Machine-learning estimates, not calculations

At the estimated r²SCAN+rVV10 level, MgAu(110) [Pm-3m] deposited on CoPt(101) [P4/mmm] shows a separation work of 3.07 J m⁻². According to estimated r²SCAN+rVV10, CsAu(110) [Pm-3m] deposited on Rb2SnCl6(110) [Fm-3m] has a separation work of 0.3 J m⁻². At the estimated r²SCAN+rVV10 level, YB4(110) [P4/mbm] deposited on LiF(100) [Fm-3m] (remark: this method failed a lab check: work of separation) shows a separation work of 0.77 J m⁻². At the estimated r²SCAN+rVV10 level, MgTa2O6(100) [P4_2/mnm] deposited on SrMg2Sb2(10-11) [P-3m1] shows a separation work of 0.64 J m⁻². At the estimated r²SCAN+rVV10 level, Nb3Ge(111) [Pm-3n] deposited on SnS2(0001) [P-3m1] (remark: this method failed a lab check: work of separation) shows a separation work of 3.46 J m⁻². At the estimated r²SCAN+rVV10 level, Ti6O(10-10) [P-31c] deposited on CsCuO(100) [Cmcm] (remark: this method failed a lab check: work of separation) shows a separation work of 2.07 J m⁻². At the estimated r²SCAN+rVV10 level, ScB2(10-11) [P6/mmm] deposited on Al(110) [Fm-3m] shows a separation work of 2.63 J m⁻². At the estimated r²SCAN+rVV10 level, TaNi3(100) [Pmmn] deposited on YFeO3(110) [Pnma] (remark: this method failed a lab check: work of separation) shows a separation work of 2.81 J m⁻². At the estimated r²SCAN+rVV10 level, Fm-3m Cs2TeBr6(100) on I-4 ZnAl2Se4(100) shows a separation work of 0.14 J m⁻². According to estimated r²SCAN+rVV10, R-3 ZnTiO3(10-14) on F-43m TiNiSn(110) has a separation work of 1.61 J m⁻². At the estimated r²SCAN+rVV10 level, Ni(110) [Fm-3m] deposited on GeS(001) [Pnma] (remark: this method failed a lab check: work of separation) shows a separation work of 2.63 J m⁻². At the estimated r²SCAN+rVV10 level, Nb(110) on PtSi(210) (MnP structure) (remark: this method has passed no lab check, and failed one on pairs that react) shows an ideal work of separation (W_sep) of 3.56 J m⁻².